Machine-learning estimates, not calculations

- CaO2H2(0001)/PbI2(0001) [4H polytype]: surrogate r2SCAN+rVV10 work of separation 0.17 J/m²
- rhombohedral Ga2O3(01-12)/t-ZrO2(001): surrogate r2SCAN+rVV10 work of separation 2.39 J/m²